# A fitted model's guesses for materials that may not exist (not first-principles results)

crystal & symmetry & functional & bulk modulus B [GPa] \\
\hline
Ca13KSb7 & P4/nmm & ML-r2SCAN+rVV10 & 32.9 \\
MgMoO4 & P2/c & ML-r2SCAN+U+rVV10 & 135 \\
PdVTi2 & P4/mmm & ML-DFT-r2SCAN & 140 \\
Ti2Y2Si2C & I4/mmm & ML-DFT-r2SCAN & 112 \\
Cu3La4Ge & Pmm2 & ML-DFT-r2SCAN & 53 \\
ZrPb6Te8 & Fm-3m & ML-r2SCAN+rVV10 & 40.6 \\
Zn3ScMgY & P4_332 & ML-DFT-r2SCAN & 71 \\
MnZnSi2O6 & P-1 & ML-r2SCAN+U & 105 \\